Estimates, from a fitted model

For each compound: ML-estimated thermal expansion coefficient [10⁻⁶/K]; ML-estimated average atomic volume [Å³ per atom]; ML-estimated thermal conductivity [W/(m K)]
Zr0.5Ti0.5SiO4 | 4.1, 10.57, 7.4
CsSrI3 | 38, 47.7, 0.56
SrTl4MoO10 | 13, 14.15, 1.00
Y3ONSe2 | 9, 20.5, 2.95
Mg3IrN3 | 9, 11.70, 6.8
Ti0.82Nb0.18 | 9, 17.59, 13.9
Nd3TlN | 11, 24.7, 17.2
BaTi2H6O8 | 14, 10.32, 1.46
cubic Eu0.3Sr0.7 (Im-3m) | 28, 52.4, 1.82
cubic Zn0.47Co2.53O4 (Fd-3m) | 9, 9.34, 9.5
Ca2Re2O7 | 8, 12.01, 4.02
Fe2Si0.95Ge0.05O4 | 8, 10.88, 2.83
rhombohedral In4Ti3S12 (R-3) | 14, 21.2, 0.95
CeTm0.5Lu0.5O3 (Pnma) | 9, 14.71, 2.38
LiFeIn4O8 | 10, 12.08, 5.0
Ba2PClO5 | 20, 17.16, 1.71
monoclinic LiScV2O7 (C2) | 7.8, 12.84, 2.85
Mg0.03Pd19.97Te7 | 14, 16.74, 9.4
OCAl2 | 5.6, 10.96, 22.8
monoclinic Nd2SiCrO4 (P21/c) | 10, 13.93, 2.55
Be0.53Zn0.47O | 6.8, 9.18, 20.2
monoclinic NaV3H2O9 (P21/c) | 19, 12.10, 1.95
YbGaBr6 | 23, 32.3, 0.95
Ho2RuSe2S3 | 11, 21.2, 3.56